Estimates, from a fitted model

# ML-estimated modulus of compression [GPa]; ML-estimated Debye temperature [K]; ML-estimated formation energy [eV/atom]
Fe4Pb3Se3O15, 56, 270, -1.30
Mn2LuO4, 149, 410, -2.72
PrNi2O2, 132, 350, -1.90
Sr2NbBiO6, 115, 360, -2.68
FeAs0.2P0.8, 178, 590, -0.48
Be3Al2Sn6O18, 199, 590, -2.39
CeGeO4, 171, 440, -2.84
ScCaO4, 119, 530, -2.78